{"compound": "hexagonal YGa2(10-11)/orthorhombic Ca3Ti2O7(110) Schottky contact", "method": "ML-r²SCAN+rVV10 with HSE06 band edges", "remark": "this method failed a lab check", "φBn [eV]": 0.18}
{"compound": "P63/mmc Lu(10-10) on F-43m ZnSe(110)", "method": "ML-r²SCAN+rVV10 with HSE06 band edges", "remark": "this method failed a lab check", "φBn [eV]": 0.47}
{"compound": "Pm-3m MgPd(110) on R-3m SrCN2(01-12), fit 2", "method": "ML-r²SCAN+rVV10 with HSE06 band edges", "remark": "this method failed a lab check", "φBn [eV]": 1.83}
{"compound": "cubic Cu(111)/hexagonal SrP(10-10) Schottky contact", "method": "ML-r²SCAN+rVV10 with HSE06 band edges", "remark": "this method failed a lab check", "φBn [eV]": 0.35}
{"compound": "hexagonal NbGe2(0001)/monoclinic CaGa4O7(100) Schottky contact", "method": "ML-r²SCAN+rVV10 with HSE06 band edges", "remark": "this method failed a lab check", "φBn [eV]": 1.33}
{"compound": "cubic Nb(100)/tetragonal XeF2(101) Schottky contact", "method": "ML-r²SCAN+rVV10 with HSE06 band edges", "remark": "this method failed a lab check", "φBn [eV]": 1.07}
{"compound": "cubic YZn(100)/orthorhombic LiC(101) Schottky contact", "method": "ML-r²SCAN+rVV10 with HSE06 band edges", "remark": "this method failed a lab check", "φBn [eV]": 0.49}
{"compound": "Pm-3m NbRh3(100) on C2/m In2Si2O7(110)", "method": "ML-r²SCAN+rVV10 with HSE06 band edges", "remark": "this method failed a lab check", "φBn [eV]": 0.67}
{"compound": "Fm-3m CoSi2(110) on P63mc GaN(11-20), fit 3", "method": "ML-r²SCAN+rVV10 with HSE06 band edges", "remark": "this method failed a lab check", "φBn [eV]": 0.89}
{"compound": "orthorhombic Ru4Si3(001)/cubic Lu2O3(110) Schottky contact", "method": "ML-r²SCAN+rVV10 with HSE06 band edges", "remark": "this method failed a lab check", "φBn [eV]": 2.02}
{"compound": "Fm-3m Pt(100) on P-3m1 Mg3Nb6O11(01-12)", "method": "ML-r²SCAN+rVV10 with HSE06 band edges", "remark": "this method failed a lab check", "φBn [eV]": 0.70}
{"compound": "hexagonal Mg(0001)/orthorhombic Sr3GeO(010) Schottky contact", "method": "ML-r²SCAN+rVV10 with HSE06 band edges", "remark": "this method failed a lab check", "φBn [eV]": 0.72}
{"compound": "hexagonal ZrB2(10-11)/rhombohedral Sr3P2O8(0001) Schottky contact", "method": "ML-r²SCAN+rVV10 with HSE06 band edges", "remark": "this method failed a lab check", "φBn [eV]": 3.81}
{"compound": "TiSi2(010) (Fddd)/N(100) (Fd-3m) Schottky contact", "method": "ML-r²SCAN+rVV10 with HSE06 band edges", "remark": "this method failed a lab check", "φBn [eV]": 3.10}
{"compound": "Fm-3m ScSe(100) on I-42d CdSnAs2(110)", "method": "ML-r²SCAN+rVV10 with HSE06 band edges", "remark": "this method failed a lab check", "φBn [eV]": -0.35}
{"compound": "hexagonal Cr2AlC(10-10)/rhombohedral Bi2Se3(0001) Schottky contact", "method": "ML-r²SCAN+rVV10 with HSE06 band edges", "remark": "this method failed a lab check", "φBn [eV]": -0.78}
{"compound": "hexagonal LaCu2(0001)/cubic Cu3TaTe4(110) Schottky contact", "method": "ML-r²SCAN+rVV10 with HSE06 band edges", "remark": "this method failed a lab check", "φBn [eV]": 0.56}
{"compound": "cubic CuS2(100)/rhombohedral ZnPdF6(0001) Schottky contact", "method": "ML-r²SCAN+rVV10 with HSE06 band edges", "remark": "this method failed a lab check", "φBn [eV]": 0.60}
{"compound": "trigonal Ag2F(10-10)/cubic Li3Sb(111) Schottky contact", "method": "ML-r²SCAN+rVV10 with HSE06 band edges", "remark": "this method failed a lab check", "φBn [eV]": 1.26}
{"compound": "orthorhombic PtGe2(010)/tetragonal BaWO4(112) Schottky contact", "method": "ML-r²SCAN+rVV10 with HSE06 band edges", "remark": "this method failed a lab check", "φBn [eV]": 1.73}
{"compound": "orthorhombic W2C(101)/rhombohedral CsGeI3(11-20) Schottky contact, lattice match 2", "method": "ML-r²SCAN+rVV10 with HSE06 band edges", "remark": "this method failed a lab check", "φBn [eV]": 0.92}
{"compound": "hexagonal Mg(0001)/rhombohedral CuCrO2(1-102) Schottky contact", "method": "ML-r²SCAN+rVV10 with HSE06 band edges", "remark": "this method failed a lab check", "φBn [eV]": 1.45}
{"compound": "cubic Rh(110)/orthorhombic GdGaO3(100) Schottky contact", "method": "ML-r²SCAN+rVV10 with HSE06 band edges", "remark": "this method failed a lab check; 4f levels left out", "φBn [eV]": 2.67}
{"compound": "cubic Al(111)/cubic Mg2GeO4(111) Schottky contact", "method": "ML-r²SCAN+rVV10 with HSE06 band edges", "remark": "this method failed a lab check", "φBn [eV]": 0.91}
{"compound": "P4/mmm CuAu(101) on I-43d Bi4Ge3O12(100)", "method": "ML-r²SCAN+rVV10 with HSE06 band edges", "remark": "this method failed a lab check", "φBn [eV]": 2.02}
{"compound": "cubic TiN(100)/cubic Na2Se(111) Schottky contact, lattice match 2", "method": "ML-r²SCAN+rVV10 with HSE06 band edges", "remark": "this method failed a lab check", "φBn [eV]": 0.61}
{"compound": "Cmcm Zr3AlN(001) on P-3m1 La2O3(0001)", "method": "ML-r²SCAN+rVV10 with HSE06 band edges", "remark": "this method failed a lab check", "φBn [eV]": 1.18}
{"compound": "cubic NdB6(111)/tetragonal MgF2(100) Schottky contact", "method": "ML-r²SCAN+rVV10 with HSE06 band edges", "remark": "this method failed a lab check; 4f levels left out", "φBn [eV]": 2.36}
{"compound": "hexagonal Zr(0001)/orthorhombic NdRhO3(100) Schottky contact", "method": "ML-r²SCAN+rVV10 with HSE06 band edges", "remark": "this method failed a lab check; 4f levels left out", "φBn [eV]": 0.65}
{"compound": "hexagonal LiPd(10-10)/trigonal Mg3Nb6O11(01-12) Schottky contact", "method": "ML-r²SCAN+rVV10 with HSE06 band edges", "remark": "this method failed a lab check", "φBn [eV]": 0.64}
{"compound": "I4/mmm TiH2(101) on F-43m AlSb(111)B", "method": "ML-r²SCAN+rVV10 with HSE06 band edges", "remark": "this method failed a lab check", "φBn [eV]": 1.00}
{"compound": "P4/mmm FePd(001) on Pmna PdP2O6(010)", "method": "ML-r²SCAN+rVV10 with HSE06 band edges", "remark": "this method failed a lab check", "φBn [eV]": 2.20}